Within ML-r²SCAN and r²SCAN+rVV10, NpYLi2Te4 (space group P2/m) is found to have an electronic permittivity of 8. HfSrN2 (space group R-3m) was studied in ML-r2SCAN meta-GGA, where its electronic permittivity equals 9. ordered AlSb0.5P0.5 (space group I-42d) was studied in ML-r2SCAN meta-GGA, where its electronic permittivity by r2SCAN equals 9. C11H9N5S (space group P-1) was studied in ML-r2SCAN meta-GGA, where its electronic permittivity by r2SCAN equals 3.2. Ba2Al(SO4)2ClF2·4H2O (space group I4/m) was studied in ML-HSE06 hybrid DFT, where its electronic permittivity equals 2.4. BaSeS (space group Cmcm) was studied in ML-HSE06 hybrid DFT, where its electronic permittivity equals 5.0. SrRbAsO3 (space group P2_13) was studied in ML-r2SCAN meta-GGA, where its electronic permittivity equals 2.8. K5HAuCClO4 (space group Cmcm) was studied in ML-r2SCAN meta-GGA, where its electronic permittivity by r2SCAN equals 2.7. Y2Ca2Se5 (space group P-3m1) was studied in ML-r2SCAN meta-GGA, where its electronic permittivity by r2SCAN equals 5.6. BeZnSe2 (space group Pmc2_1) was studied in ML-r2SCAN meta-GGA, where its electronic permittivity equals 5.9. Within ML-HSE06 hybrid DFT, Co4La5Sr5O24 (space group P1) is found to have an electronic permittivity of 6.3. MoSc2CaO6 (space group P2_1/c) was studied in ML-HSE06 hybrid DFT, where its electronic permittivity equals 4.6.